Estimates, from a fitted model

# ML-estimated band gap [eV]; ML-estimated formation enthalpy [eV/atom]; ML-estimated hardness [GPa]; ML-estimated thermal expansion coefficient [ppm/K]
EuBi0.4Tm0.6W2O9, 3.6 -2.8 7.0 7.0
Sr2YGaSe5, 2.4 -1.8 2.86 13
C2/m Sb4Hg7S13, 2.0 -0.27 0.81 19
Rb2MgCl4, 7.5 -2.3 0.500 32
Ni0.08Ga0.92Sb, 0.63 -0.21 4.39 9
BaTbCuS3, 2.3 -1.9 2.81 14
Pnma CsPb0.64Sn0.36I3, 1.4 -1.1 0.479 31
Sb4.97Bi0.03IO7, 2.5 -1.3 2.31 16
BaY1.9Tm0.1O4, 5.2 -3.7 7.4 11
Ba0.8Na0.2MnO3, 1.8 -2.5 7.7 11
K4Zn0.4Be0.6P2, 1.6 -0.52 1.42 30
I4/mmm CsAuS3, 2.1 -0.54 1.03 28
Li2Se3, 1.4 -0.8 1.30 26
Ca1.99Ba0.01BiVO6, 3.0 -2.6 4.28 11
TmGa3Ni2S8, 1.3 -1.0 3.94 12
CsB0.9La0.1O2, 5.2 -2.6 3.17 22